crystal; symmetry; case; method; remark; result
PdSnS; Pca21, #29; -; ML-r²SCAN; without LO-TO splitting; highest Γ-point phonon frequency 306 cm^-1
Sr8As5Br; I-4; -; ML-r2SCAN+rVV10; -; bulk modulus 38.3 GPa
SrCuGa3; Cmcm, #63; neutral vacant strontium site, Sr-rich; ML-r²SCAN; -; E_form 3.53 eV
a-Si15As34Te47Se4; -; -; an ML model of a learned potential; -; density 4.71 g/cm3
PbBe4HfO7; P63mc; neutral O vacancy, O-rich; ML-r²SCAN; -; E_form 6.76 eV
amorphous Al2O3 covered by largely disordered Pd3W, interfacial oxygen 7 nm⁻²; -; -; ML-r²SCAN; "a learned potential made the glass; this method failed a lab check"; effective work function 5.96 eV
fluorite-type HgF2(100) on top of triclinic Nb2Se9(010); -; -; ML-r2SCAN+rVV10 with HSE06 band edges; -; valence band offset (HgF2 relative to Nb2Se9) -1.97 eV
Lu3In5O12; Ia-3d, #230; -; ML-r²SCAN; -; m_e* 0.29 m_0
Mg2Ta2Se7; P-1, #2; (103) surface plane; ML-r²SCAN; -; surface energy 0.23 J m⁻²
Al2ZrO5; Pnnm; -; ML-r²SCAN; -; hole eff. mass 2.31 m_0
Ti2TaN2; C2/m, #12; (301) surface plane; ML-r²SCAN; -; surface energy 1.87 J m⁻²
tetragonal PtS(101)/cubic Ar(100) interface; -; -; ML-r2SCAN+rVV10; this method failed a lab check; interface separation energy 0.15 J m⁻²
Sc2CuAgSn2; P3m1, #156; (10-12) surface plane; ML-RPBE; -; O adsorption energy (RPBE) -2.25 eV
Hf5Ge3 on Ga2AsP(001); -; -; ML-r²SCAN; -; interfacial energy 0.26 J m⁻²
Ir2Si deposited on H-terminated diamond(111); -; -; ML-r2SCAN with HSE06 band edges; this method failed a lab check; n-SBH 4.78 eV
non-crystalline YSiAlOxNy (Y:Si:Al = 54:31:15, O:N = 33:67); -; -; ML-r2SCAN+rVV10; a learned potential made the glass; E 137 GPa
amorphous ZrO2 covered by crystalline W3Ta, interfacial oxygen 2 nm⁻²; -; -; ML-r²SCAN; "a learned potential made the glass; this method failed a lab check"; effective work function 3.95 eV
Li6ZnCdAg; R-3m, #166; -; ML-r²SCAN; -; ΔE_f -0.13 eV atom⁻¹
Si(SO4)2; R-3, #148; -; ML-HSE; -; predicted E_g 7.92 eV
a-Ge35Se65; -; -; ML-r2SCAN+D3; a learned potential made the glass; predicted band gap E_g excluding band-tail states 1.61 eV
K2Cu2WO6; C2/m, #12; -; ML-r²SCAN; -; hole eff. mass 4.8 m_0
NdMg2SbO6; R-3, #148; -; ML-r²SCAN; -; m_e* 0.48 m_0
Cr (chromium); Im-3m, #229; antimony dissolved at low concentration; ML-r²SCAN; -; heat of solution with respect to the pure elemental solute 1.21 eV
amorphous 63.9SiO2·20.4La2O3·15.6Al2O3; -; -; ML-r²SCAN; a learned potential made the glass; predicted E_g (with band tails) 4.44 eV
Al0.5Ga0.5As0.4375Sb0.5625/Al0.3125Ga0.6875As interface on InP(110); -; -; ML-HSE06 + SOC; this method failed a lab check; valence band offset (Al0.5Ga0.5As0.4375Sb0.5625 relative to Al0.3125Ga0.6875As) 0.30 eV
Ta13Nb2; P42/mnm, #136; -; ML-r²SCAN; -; predicted E_g 0.00 eV
W2Si3O12; R-3c, #167; -; ML-r²SCAN; -; m_e* 3.2 m_0
Mo2Os5; C2/c, #15; -; ML-r²SCAN; -; ΔE_f -0.02 eV atom⁻¹
ErAu deposited on GaN(0001); -; -; ML-r²SCAN; -; interfacial energy 0.61 J m⁻²
amorphous ZrO2 covered by Au3Os, interfacial oxygen 4.5 nm⁻²; -; -; ML-r²SCAN; a learned potential made the glass; W_sep (unrelaxed) 2.39 J m⁻²
amorphous 68.9Al2O3·19.8B2O3·11.3GeO2; -; -; ML-r2SCAN+rVV10; a learned potential made the glass; density 3.09 g/cm3
MgP2; C2/c; P vacancy; ML-HSE; further charges may be stable; (0/+1) charge transition level above the VBM 1.11 eV